These calculated values have been blurred a little, so none is exact.

The approximate r²SCAN+rVV10 with HSE06 band edges value of the CBO (top layer − the bottom layer) for a bilayer with PtS2 on top of HfSeS is 0.90 eV.
For the φBn for CoSi (111)/ZrGeTe4 (010) (remark: this method failed a lab check: a barrier's change between two metals on one substrate), the approximate r²SCAN+rVV10 with HSE06 band edges value is about 0.09 eV.
The approximate LDA (Quantum ESPRESSO, on a learned potential's structure, mesh ang: 32) prediction for the segregation energy per point defect of the Mo Σ5(310) STGB with S_Mo at the loose site is about -2.46 eV.
With exchange and correlation described by approximate HSE06, the complex binding energy for neutral defects (positive = bound) for N on O's site next to a vacancy of O in cubic Y2O3 (Ia-3) is 2.35 eV.
Within approximate r²SCAN, the solute-vacancy binding energy (positive = attractive) for diffusion of Ir-site Mn via Ir vacancies in fcc iridium comes to about -0.1 eV.
Entry for the In0.5Al0.5As/In0.5Ga0.5As(001) heterojunction with an interfacial Te_As defect (at a coverage of 1.44 × 10¹⁴ atoms cm⁻²): approximate r²SCAN segregation energy from bulk In0.5Al0.5As = -0.18 eV.
Note on a bilayer with PtO2 on top of SnSe2 (remark: this method failed a lab check: barrier for holes): VBO (bottom layer − the top layer) with approximate r²SCAN+rVV10 with HSE06 band edges is 2.1 eV.
Within the approximate r²SCAN approximation, the single-vacancy formation energy for Mo migration by the vacancy mechanism in W (Im-3m, bcc, on W's site, paired with a vacancy of W) takes the value about 3.6 eV.
For an oxygen divacancy (VO–VO) in HZO (No. 7, compositionally ordered alloy), the (0/-2) defect level above the top of the valence band at the approximate PBE0 level of theory is 6.02 eV.
The predicted energy for Ga-site substitution in the seventh GaAs atomic plane with respect to the main interfacial site for Si_Ga or Si_In at the In0.25Ga0.75As/GaAs(001) interface (at a coverage of 1.56 × 10¹⁴ atoms cm⁻²), using approximate r²SCAN, is about -0.01 eV.
Going by approximate r²SCAN, the maximum E_saddle among steps that move the dopant for diffusion of Nb-site Ga via Nb vacancies in bcc niobium should be 0.3 eV.
For Ge-site Al neighboring Ge-site Al (AlGe–AlGe) in alpha-quartz germania (No. 152) (remark: the host may rearrange around Al_Ge–Al_Ge(+1); a lower state of Al_Ge–Al_Ge(+1) may be missing), approximate HSE06 gives the complex binding energy for Fermi level at the host's own trapped hole's level (positive = bound) as 1.28 eV.
What does approximate r²SCAN+rVV10 with HSE06 band edges give for the CBO (film − the substrate) of a film of Sc2Te3 (001) on BaBiO3 (10-1)? about -0.04 eV.
The approximate HSE06 data give the metastable (-3/-4) defect level below the bottom of the conduction band for an Y-site vacancy neighboring Y-site Ge (VY–GeY) in cubic yttria (No. 206) (remark: Ge_Y–v_Y(-4) may not be converged) as 1.54 eV.
For PtGa2/β-Ga2O3 (001) (remark: this method failed its lab check), the φBp expected from approximate r²SCAN with HSE06 band edges is 2.7 eV.
